* interface of SrZrO₃ with KTaO₃ (substrate: Ba₀.₅Pb₀.₅TiO₃(001)): an ML model of a dielectric-dependent hybrid with spin–orbit coupling (remark: this method failed a lab check) CBO (KTaO₃ − SrZrO₃) -1.90 eV
* SrSn0.75Ge0.25O3/Sr0.5Pb0.5Sn0.75Ge0.25O3 on LaAlO3(001): an ML model of a dielectric-dependent hybrid with spin–orbit coupling (remark: this method failed a lab check) CBO (Sr₀.₅Pb₀.₅Sn₀.₇₅Ge₀.₂₅O₃ − SrSn₀.₇₅Ge₀.₂₅O₃) -0.25 eV